Properties predicted by machine learning:

[ML-r2SCAN] L12 InNi3, (100) slab: surface energy σ = 1.75 J/m²
[ML-r²SCAN+rVV10] P-6m2 MoP(10-11) on Fm-3m Fe3Al(110) (remark: this method failed a lab check): ideal work of separation = 4.08 J/m²
[ML-r²SCAN+rVV10] Mg4SnAs4 in Cmcm: rigidity modulus = 24.4 GPa
[ML-r²SCAN+rVV10 with HSE06 band edges] Pd(001) coating on ZnF2(100): barrier height ΦBn = 1.88 eV